Estimates, from a fitted model

Columns: ML-estimated band gap E_g [eV]; ML-estimated melting point [K]
RbTb$_{9}$(Cd$_{2}$Se$_{9}$)$_{2}$ is 1.90, 1631
Cu$_{2}$GaO$_{3}$Br is 1.98, 1283
NaYSnO$_{4}$ is 4.70, 1946
K0.5Rb0.5RhF6 is 1.51, 553
Cu0.87Fe0.13BiSeO is 0.72, 1133
GeS0.07Se0.93 is 1.21, 851
V$_{2}$Tl$_{4}$S$_{11}$ is 1.52, 831
Mn$_{3}$Si$_{2}$S$_{6}$ is 2.69, 1317